Approximate values from a learned model for real and hypothetical materials

At the ML-r²SCAN level, Au₃CoLa₄ (space group Pm, monoclinic) shows an interband ε2 (0.5 eV) of 76. At the ML-r2SCAN shifted to the HSE06 gap level, Ba2SnOF6 (space group Cc) shows a birefringence at long wavelengths of 0.033. According to ML-r²SCAN, EuMgGe (space group Pnma) has a spin polarisation at Fermi level of 96 %. At the ML-r²SCAN level, Sr2Ni3RhAs4 (space group P4/mmm) shows an elastic constant (C12) of 57 GPa.